Learned estimates of DFT results for materials that may not exist (not simulated directly)

K$_2$TlMnBr$_8$ [#2] / ML-r2SCAN+U shifted to the HSE06 gap / birefringence at 589 nm 0.5
LaTeBr [#156] / ML-r2SCAN shifted to the HSE06 gap with spin–orbit coupling / refractive index at 589 nm (across c) 2.8
Sr$_7$LaMgZn$_{14}$Cu$_7$Ru [#63] / ML-DFT (r2SCAN) / interband ε2 (1 eV) 42
TiP$_2$O$_6$Cl$_2$ [#147] / ML-r2SCAN+rVV10 shifted to the HSE06 gap / birefringence at long wavelengths 0.08
tetragonal Ni2HoP2 [I4/mmm, No. 139] / ML-DFT (r2SCAN) (remark: probably metallic, and in good metals electrons carry most of the heat) / minimum lattice thermal conductivity 1.2 W/(m K)
Ti$_5$WBi$_2$ [#115] / ML-DFT (r2SCAN) / longitudinal sound speed 4.5 km/s
AcZnAsO [P4/nmm], Ac on Zn's site / ML-r2SCAN with HSE06 band edges (remark: further charges may be stable) / transition level below conduction band (+1/0) 0.0 eV
RhGa$_2$OF$_7$ [#44] / ML-r2SCAN shifted to the HSE06 gap with spin–orbit coupling / refractive index at 589 nm 1.7
Sr$_4$LaFeTcN$_7$ [#8] / ML-r2SCAN shifted to the HSE06 gap / birefringence at 589 nm 0.5
Y$_6$ZrSc$_3$Ga$_2$Ni$_4$ [#1] / ML-DFT (r2SCAN) / states at Fermi level with spin-orbit coupling 0.8 per eV per atom
Rb$_2$K$_2$CaAs$_2$ [#166] / ML-r2SCAN+rVV10 / distance to the next conduction band 1.7 eV
Cu$_2$TcBr$_6$ [#148] / ML-r2SCAN+rVV10 shifted to the HSE06 gap / birefringence at long wavelengths 0.4
LaMg$_9$Ag$_3$ [#12], neutral vacant Mg site, Mg-rich / ML-DFT (r2SCAN) / change of net moment 0.0 μB
ordered HfMg$_{0.5}$Hg$_{1.5}$CoAg$_2$ [#107] / ML-DFT (r2SCAN) / magnetisation 0.00 T
MgCu$_5$As$_2$ [#123] / ML-DFT (r2SCAN) / rms Fermi velocity 7.8 ×10⁵ m/s
Eu$_9$CdHg$_2$Se$_{14}$ [#166] / ML-DFT (r2SCAN) / lowest plasma frequency 0.3 eV
Tm$_2$Zr$_2$O$_7$ [#227] / ML-DFT (r2SCAN) / strongest infrared line's intensity 5816 km/mol
V$_6$W$_5$Ir [#71] / ML-DFT (r2SCAN) / wavelength (dip in reflectance) 426 nm
ordered La$_2$Zr$_{0.25}$Ti$_{1.75}$O$_7$ [#227], at 300 K / ML-DFT (r2SCAN) / isochoric heat capacity 2.6 MJ/(m³ K)
K2PbBe2F8 [R-3m], at 300 K / ML-DFT (r2SCAN) / median free path (heat carriers) 2.2 nm
La$_2$Re$_2$Si$_2$Ge [#12] / ML-DFT (r2SCAN) / absorption of a small sphere in water (700 to 1350 nm) 4.5 μm²/μm³
HfGe$_2$Sb$_2$Ir [#12] / ML-DFT (r2SCAN) / reflectance (633 nm) 52 %
W$_{15}$CoRu$_{48}$ [#42] / ML-DFT (r2SCAN) / interband ε2 (3 eV) 31
BaCaZnSb$_2$ [#36] / ML-r2SCAN+rVV10 / elastic constant (C66) 40 GPa